About these data: all values are estimated by a machine-learned model of the named method and are neither calculated nor measured. Some random noise has been added.

Entry for one Li atom in an interstitial position bound to the S2V complex in Si: surrogate HSE06 attachment energy (one extra neutral interstitial joining a neutral cluster, positive if bound) = about 1.9 eV.
Going by surrogate HSE06, the binding energy (neutral pair relative to its separate neutral parts, positive if bound) for a single Ti interstitial as a nearest neighbour of Cu at an interstitial site in Si should be 0.7 eV.
When the defect in Ge made by adding a single Ni interstitial to the dopant-decorated vacancy Sn2V is treated with surrogate HSE06, the interstitial detachment energy (cost of moving the added interstitial far from the cluster, all species neutral) is 2.2 eV.
Turning to a complex of the Cu-on-Ge substitution and Fe at an interstitial site at nearest-neighbour separation in Ge (Fd-3m), the surrogate HSE06 pair binding energy (energy of the isolated neutral defects minus that of the neutral pair) amounts to 1.6 eV.
For Sr occupying one Ge site directly beside an extra Hf atom between lattice sites in SiGe (F-43m), the pair dissociation energy (energy needed to split the neutral pair into isolated neutral defects) expected from surrogate HSE06 is 3.0 eV.
As for the defect in Ge (Fd-3m) made by adding an extra Co atom between lattice sites to a single C4V defect, the trap binding energy (last interstitial only, all species neutral, positive if trapped) with surrogate HSE06 comes out at 1.8 eV.
Here the neutral binding energy (referenced to the two isolated neutral defects, positive if pairing is favoured) for an empty Si lattice site in Si after capturing Cu at an interstitial site is given by surrogate HSE06 as 3.5 eV.
If surrogate HSE06 is used for a complex of H on the Si sublattice and the S_i defect at nearest-neighbour separation in SiGe (F-43m) (remark: all defects neutral), the resulting binding energy is 3.16 eV.
Result for the nearest-neighbour configuration of Cu substituting for Ge and substitutional Sb on the Ge site in SiGe, surrogate HSE06 level, association energy (energy released on pairing, with all species neutral): 1.21 eV.
Surrogate HSE06 predicts the pair dissociation energy (energy needed to split the neutral pair into isolated neutral defects) for Si (Fd-3m) with a substitutional Ga atom sitting right next to an interstitial W atom to be 1.43 eV.
System: Cu on the Ge sublattice and a substitutional Ru atom in adjacent positions in the Ge lattice; functional: surrogate HSE06; binding energy (neutral pair relative to its separate neutral parts, positive if bound): 0.30 eV.
With the surrogate HSE06 functional, the complex binding energy (sum of the two neutral formation energies minus that of the neutral pair) for Si with one In atom in place of a host Si atom sitting right next to Al at a site normally held by Si works out to about 0.2 eV.
In surrogate HSE06, the capture energy (drop in energy on adding one neutral interstitial to the neutral cluster) associated with an extra Al atom between lattice sites added to a vacant site bordered by two As in substitutional positions in Ge (Fd-3m) is 4.9 eV.
Modelling the 1NN complex of a substitutional Sr atom with substitutional Co on the Si site in Si (Fd-3m) with surrogate HSE06, one finds that the pair binding energy (energy of the isolated neutral defects minus that of the neutral pair) is 1.5 eV.
Surrogate HSE06 puts the interstitial detachment energy (cost of moving the added interstitial far from the cluster, all species neutral) for the complex formed when the Ag interstitial joins a vacancy with one Te on neighbouring lattice sites in germanium at 3.4 eV.
[surrogate HSE06] The pair binding energy (neutral charge states, negative if unbound) for substitutional Y and a substitutional Ge atom on neighbouring sites in silicon is 0.1 eV.
